Estimates from a network trained on simulations for real and hypothetical materials (not calculations).

1. MgB2 on Si(111): ML-r2SCAN interfacial energy 0.92 J m⁻²